Estimated by a model fitted to DFT

ML-predicted r²SCAN+rVV10 predicts that cubic NbN(100) on cubic Ca(110) has a work of separation (WoS) of 1.3 J/m².

ML-predicted r²SCAN+rVV10 gives tetragonal GeO2(110) on cubic HfO2(110) a work of separation (WoS) of 1.7 J/m².

ML-predicted r²SCAN+rVV10 predicts that hexagonal CdS(11-20) on tetragonal HfGeO4(001) has a work of separation (WoS) of 0.6 J/m².

ML-predicted r²SCAN+rVV10 gives hexagonal NbSe2(0001) on cubic LaPb3(111) a work of separation (WoS) of 1 J/m².

ML-predicted r²SCAN+rVV10 gives tetragonal Ba2SnO4(001) on cubic InSb(100) a work of separation (WoS) of 0.6 J/m².

ML-predicted r²SCAN+rVV10 gives hexagonal Hf2S(10-10) on tetragonal Pt2Si(112) a work of separation (WoS) of 2.8 J/m².

ML-predicted r²SCAN+rVV10 gives tetragonal HfH2(112) on tetragonal NbP(103) a work of separation (WoS) of 2.6 J/m².

ML-predicted r²SCAN+rVV10 gives hexagonal TaSi2(0001) on cubic LaMg(111) a work of separation (WoS) of 2.5 J/m².

ML-predicted r²SCAN+rVV10 gives P4/nmm BaHCl(001) on Imma Zn2SnO4(001) [spinel (100)] a work of separation (WoS) of 0.6 J/m².

ML-predicted r²SCAN+rVV10 gives trigonal MgCl2(0001) on tetragonal Pr2O2Te(101) a work of separation (WoS) of 0.2 J/m².

ML-predicted r²SCAN+rVV10 predicts that cubic TiRe(110) on tetragonal CdSnAs2(101) (remark: this method failed a lab check: work of separation) has a work of separation (WoS) of 2.8 J/m².

ML-predicted r²SCAN+rVV10 gives cubic Nb3Pt(111) on cubic Ra(110) a work of separation (WoS) of 1.7 J/m².

ML-predicted r²SCAN+rVV10 predicts that La(111) on Si3N4(10−10) (α-silicon nitride structure) (remark: this method failed its lab check) has an interfacial cleavage energy of 3.4 J/m².

ML-predicted r²SCAN+rVV10 predicts that hexagonal AuSn(10-10) on cubic Cu(111) has a work of separation (WoS) of 2 J/m².

ML-predicted r²SCAN+rVV10 gives Sn-terminated SrSnO3(010) covered by Ag(111) (remark: this method failed a lab check: a work of adhesion's change between two substrates) an interfacial cleavage energy of 1.2 J/m².

ML-predicted r²SCAN+rVV10 predicts that Cmcm ZrSi(010) on F-43m InP(100) (remark: this method failed a lab check: work of separation) has a work of separation (WoS) of 2.2 J/m².

ML-predicted r²SCAN+rVV10 gives tetragonal TiAl3(101) on tetragonal Nb3Si2(100) a work of separation (WoS) of 3.8 J/m².

ML-predicted r²SCAN+rVV10 predicts that orthorhombic Ga(001) on hexagonal AuSn(0001) has a work of separation (WoS) of 2.2 J/m².

ML-predicted r²SCAN+rVV10 predicts that cubic PdSb2(100) on orthorhombic V6Si5(110) has a work of separation (WoS) of 2.1 J/m².

ML-predicted r²SCAN+rVV10 gives P-6m2 TaN(11-20) on Pm-3m ThRh3(100) a work of separation (WoS) of 4.3 J/m².

ML-predicted r²SCAN+rVV10 predicts that Fm-3m TaN(100) on R-3m Bi2Te2Se(0001) (remark: this method failed a lab check: work of separation) has a work of separation (WoS) of 0.8 J/m².

ML-predicted r²SCAN+rVV10 gives tetragonal WSi2(101) on cubic LiTl(100) a work of separation (WoS) of 1.8 J/m².

ML-predicted r²SCAN+rVV10 predicts that cubic Ti2C(100) on hexagonal Ru(10-10) has a work of separation (WoS) of 4.5 J/m².

ML-predicted r²SCAN+rVV10 predicts that cubic TiN(100) on orthorhombic Nb3B4(001) has a work of separation (WoS) of 2.5 J/m².